Rough figures, taken from calculations and perturbed at random

Formula  Case  Method  Remark  Result
bixbyite In2O3  Zr on the In site beside N substituting for O  approximate HSE06  N_O–Zr_In(+3) has rearranged away from the named sites  thermodynamic +3/+2 level above the valence band 1.06 eV
β-Si3N4  Hf substituting for Si  approximate HSE06  -  (0/-1) level measured from the valence band maximum 4.49 eV
crystalline InGaZnO4, with Ga and Zn ordered in rows  vacancy on the Zn sublattice paired with a vacancy left by a missing O atom at nearest-neighbour distance  approximate HSE06  -  energy of the +2/+1 transition above the valence band top 0.36 eV
diamond-cubic Ge  complex of one In atom in place of a host Ge atom and the Ge vacancy at nearest-neighbour separation  approximate HSE06  -  thermodynamic charge transition level (-2/-3) from the valence band 0.51 eV
wurtzite GaN  nearest-neighbor pair of interstitial Ga and In on the Ga site  approximate HSE06  the host may rearrange around In_Ga–Ga_i(-1)  transition level above valence band (+1/-1) 2.87 eV
alpha-Al2O3  Zn at a site normally held by Al with substitutional La on the Al site as its nearest neighbour  approximate HSE06  -  0/-1 charge-state transition energy above the VBM 1.51 eV
wurtzite AlN  Zr in place of one Al atom next to a N vacancy  approximate HSE06  -  +1/0 charge-state transition energy above the VBM 2.96 eV
monoclinic ZrO2  V_O-V_Zr complex  approximate HSE06  -  thermodynamic charge transition level (-2/-3) from the valence band 5.35 eV
monoclinic Ga2O3  nearest-neighbour pair of one N atom in place of a host O atom and a vacancy left by a missing Ga atom  approximate HSE06  N_O–v_Ga(-4) may not be converged; N_O–v_Ga can rearrange into a lower defect  (-3/-4) level measured from the valence band maximum 3.62 eV
silicon  Ga-on-Si substitution directly beside substitutional Ga on the Si site  approximate HSE06  -  0/-1 ionization level above the VBM 0.42 eV
monoclinic HfO2  S on the O sublattice as a nearest neighbour of a vacancy on the O sublattice  approximate HSE06  S_O–v_O(+6) is lower with its parts further apart; S_O–v_O(+6) has rearranged away from the named sites; S_O–v_O(+6) may not be converged; the host may rearrange around S_O–v_O(+6); a level of S_O–v_O may be missing  transition level above valence band (+6/+4) 0.64 eV
α-quartz SiO2  nearest-neighbour configuration of one C atom in place of a host Si atom and a single Al atom replacing Si  approximate HSE06  -  transition level above valence band (+1/0) 0.64 eV
anatase TiO2  Y_Ti-H_i pair  approximate HSE06  -  +1/0 thermodynamic level (from VBM) 1.06 eV
hafnon, HfSiO4  H atom at an interstitial site beside B substituting for Si  approximate HSE06  -  energy of the 0/-2 transition above the valence band top 5.22 eV
wurtzite ZnO  nearest-neighbor pair of a Sn_Zn substitution and Si in place of one Zn atom  approximate HSE06  Si_Zn–Sn_Zn(+4) may not be converged  transition level above valence band (+4/+2) 2.01 eV
4H-SiC  B_Si-H_i pair  approximate HSE06  at or just beyond a band edge in HSE06  ε(-1/-2) − E_V 2.48 eV